Predictions of a model fitted to DFT for known or invented materials.

At the ML-DFT (r2SCAN) level, Al7O3(PO4)5 [C2] (remark: without LO-TO splitting) shows a highest-frequency Γ mode without LO–TO splitting of 1252 1/cm.
At the ML-DFT (r2SCAN) level, CaBe2N2 [I4/mcm] (remark: without LO-TO splitting) shows a highest-frequency Γ mode without LO–TO splitting of 1066 1/cm.
At the ML-DFT (r2SCAN) level, Ca3SeO6 [P21/c] (remark: without LO-TO splitting) shows a highest-frequency Γ mode without LO–TO splitting of 729 1/cm.
At the ML-r2SCAN+rVV10 level, GeSb2Se6 [Cm, #8] (remark: without LO-TO splitting) shows a highest-frequency Γ mode without LO–TO splitting of 275 1/cm.
At the ML-r2SCAN+rVV10 level, LaRa3Se4 [P2/c, #13] (remark: without LO-TO splitting) shows a highest-frequency Γ mode without LO–TO splitting of 147 1/cm.
According to ML-DFT (r2SCAN), LiNa2O6Y3 [Fdd2, #43] (remark: without LO-TO splitting) has a highest-frequency Γ mode without LO–TO splitting of 573 1/cm.
At the ML-r2SCAN+D4 level, BaS2 [C2, #5] (remark: without LO-TO splitting) shows a highest-frequency Γ mode without LO–TO splitting of 473 1/cm.
According to ML-DFT (r2SCAN), PbMoO3(SeO3) [P-1] (remark: without LO-TO splitting) has a highest-frequency Γ mode without LO–TO splitting of 926 1/cm.
At the ML-HSEsol level, Ga4GeTe4 [I-43d, #220] (remark: without LO-TO splitting) shows a highest-frequency Γ mode without LO–TO splitting of 263 1/cm.
At the ML-r2SCAN+U level, FeLaMoNaO6 [P2_1, #4] (remark: without LO-TO splitting) shows a highest-frequency Γ mode without LO–TO splitting of 787 1/cm.
According to ML-DFT (r2SCAN), Cu3S4Sb [I-42m, #121] (remark: without LO-TO splitting) has a highest-frequency Γ mode without LO–TO splitting of 314 1/cm.
According to ML-r2SCAN+rVV10, B3NaSe5 [C2/m, #12] (remark: without LO-TO splitting) has a highest-frequency Γ mode without LO–TO splitting of 817 1/cm.
According to ML-DFT (r2SCAN), Ga2GeN4Zn [Cmc2_1, #36] (remark: without LO-TO splitting) has a highest-frequency Γ mode without LO–TO splitting of 739 1/cm.
According to ML-DFT (r2SCAN), Al7O28Sb3Si2Zn6 [C2/c, #15] (remark: without LO-TO splitting) has a highest-frequency Γ mode without LO–TO splitting of 976 1/cm.
At the ML-DFT (r2SCAN) level, NbSi [Cmcm, #63] (remark: without LO-TO splitting) shows a highest-frequency Γ mode without LO–TO splitting of 442 1/cm.
At the ML-DFT (r2SCAN) level, N5Sc4Zr [I4/m, #87] (remark: without LO-TO splitting) shows a highest-frequency Γ mode without LO–TO splitting of 590 1/cm.
At the ML-hybrid DFT (HSE06) level, Gd4O21SiSn4Ta2 [P2_1/m, #11] (remark: without LO-TO splitting) shows a highest-frequency Γ mode without LO–TO splitting of 925 1/cm.
According to ML-r2SCAN+U, CuFeO8Rh4 [F-43m, #216] (remark: without LO-TO splitting) has a highest-frequency Γ mode without LO–TO splitting of 626 1/cm.
At the ML-hybrid DFT (HSE06) level, Na2CaGeO4 [I-4m2] (remark: without LO-TO splitting) shows a highest-frequency Γ mode without LO–TO splitting of 746 1/cm.
According to ML-DFT (r2SCAN), Hf2O6Pb [P-31m, #162] (remark: without LO-TO splitting) has a highest-frequency Γ mode without LO–TO splitting of 657 1/cm.
At the ML-DFT (r2SCAN) level, CuF2O2Ra2 [I4/mmm, #139] (remark: without LO-TO splitting) shows a highest-frequency Γ mode without LO–TO splitting of 440 1/cm.
At the ML-r2SCAN+U level, FeLu3O6 [Cmc2_1, #36] (remark: without LO-TO splitting) shows a highest-frequency Γ mode without LO–TO splitting of 678 1/cm.
According to ML-DFT (r2SCAN), LiMg2AlO4 [P-1] (remark: without LO-TO splitting) has a highest-frequency Γ mode without LO–TO splitting of 730 1/cm.
According to ML-r2SCAN+U, Bi2CoCuO6 [P2_1/c, #14] (remark: without LO-TO splitting) has a highest-frequency Γ mode without LO–TO splitting of 570 1/cm.
According to ML-r2SCAN+rVV10, Ag3Al12Sb8Te8Tl [R3m, #160] (remark: without LO-TO splitting) has a highest-frequency Γ mode without LO–TO splitting of 366 1/cm.
At the ML-r2SCAN+rVV10 level, AlO14SiVW2Zr [P-4, #81] (remark: without LO-TO splitting) shows a highest-frequency Γ mode without LO–TO splitting of 1076 1/cm.
According to ML-DFT (r2SCAN), BNaO8S2 [P2/c, #13] (remark: without LO-TO splitting) has a highest-frequency Γ mode without LO–TO splitting of 1400 1/cm.
According to ML-DFT (r2SCAN), Y4CuSe3 [Cmmm] (remark: without LO-TO splitting) has a highest-frequency Γ mode without LO–TO splitting of 214 1/cm.
According to ML-DFT (r2SCAN), CdI4Na2 [Pbam, #55] (remark: without LO-TO splitting) has a highest-frequency Γ mode without LO–TO splitting of 167 1/cm.
According to ML-DFT (r2SCAN), FeN3Sr [Cmcm, #63] (remark: without LO-TO splitting) has a highest-frequency Γ mode without LO–TO splitting of 1559 1/cm.
At the ML-PBEsol+U level, Mg4NiO5 [Fdd2, #43] (remark: without LO-TO splitting) shows a highest-frequency Γ mode without LO–TO splitting of 580 1/cm.
According to ML-PBE0, InO3Y [P-1, #2] (remark: without LO-TO splitting) has a highest-frequency Γ mode without LO–TO splitting of 636 1/cm.